# Estimates from a network trained on simulations for real and hypothetical materials

| crystal | space group | system | theory | remark | result |
|---|---|---|---|---|---|
| triclinic CaAu<sub>2</sub>F<sub>8</sub> | P-1, triclinic | - | ML-r²SCAN | - | mean electron effective mass 4.4 m_e |
| P3121 Te(10-10) on R-3m Tl2O(0001) | - | - | ML-r²SCAN+rVV10 with HSE06 band edges | - | valence offset (film less substrate) 0.56 eV |
| Pb (111)/Si<sub>2</sub>N<sub>2</sub>O (010) | - | - | ML-r²SCAN+rVV10 with HSE06 band edges | - | electron barrier 4.26 eV |
| melt-quenched amorphous Nb<sub>0.89</sub>Ge<sub>0.11</sub>O<sub>2.445</sub> | - | - | ML-r²SCAN | a learned potential made the glass | static dielectric constant 21.1 |
| monoclinic Zn<sub>4</sub>(P<sub>2</sub>S<sub>6</sub>)<sub>3</sub> | C2/m, monoclinic | sulfur-site chlorine (Cl<sub>S</sub>) | ML-HSE06 | further charges may be stable | transition level above valence band (0/-1) 1.67 eV |
| melt-quenched amorphous YBaSiNbO<sub>x</sub>N<sub>y</sub> (Y:Ba:Si:Nb = 37:26:23:14, O:N = 71:29) | - | - | ML-r²SCAN with HSE06's shift | a learned potential made the glass; this method failed a lab check | estimated Tauc gap 3.63 eV |
| monoclinic NaInW<sub>2</sub>O<sub>8</sub> | P2/c, monoclinic | Na_In–In_Na double antisite, charge: 0 | ML-r²SCAN | - | energy to exchange two nearby atoms 1.20 eV |
| orthorhombic SrAg<sub>5</sub>Zn<sub>2</sub> | Immm, orthorhombic | - | ML-r²SCAN | - | formation energy -0.10 eV/atom |
| orthorhombic NaMnCrO<sub>4</sub> | Cmcm, orthorhombic | - | ML-r²SCAN+U | without LO-TO splitting | highest zone-center phonon frequency 776 cm-1 |
| orthorhombic TaO<sub>2</sub> | Pbcn, orthorhombic | (221) surface | ML-r²SCAN | - | surface energy 1.32 J/m2 |
| trigonal Sc<sub>6</sub>Al<sub>2</sub>Bi | P-3m1, trigonal | (11-20) surface | an ML model of the study of adsorption in HSE06 (starting from r²SCAN's structures) | - | adsorption energy of Cl by HSE06 -3.21 eV |
| triclinic SrZnAs<sub>2</sub>O<sub>7</sub> | P-1, triclinic | - | ML-r²SCAN | - | formation energy -1.91 eV/atom |
| a-P<sub>0.6</sub>Mg<sub>0.4</sub>O<sub>1.9</sub>/GaP insulator-semiconductor interface | - | - | ML-r²SCAN with hybrid band edges | a learned potential made the glass; this method failed a lab check | electron barrier 3.36 eV |
| monolayer BiOBr on NiSi2(110) | - | - | ML-r²SCAN+rVV10 | - | unrelaxed work of separation 0.29 J/m² |
| orthorhombic La<sub>3</sub>FeTl | Cmmm, orthorhombic | - | ML-r²SCAN | - | plasma frequency 2.34 eV |
| monoclinic Ge<sub>2</sub>SiS<sub>6</sub> | C2/c, monoclinic | - | ML-r²SCAN+rVV10 | - | mean lattice thermal conductivity with one isotope of each element at 300 K by the Boltzmann equation in r2SCAN 1.72 W/(m K) |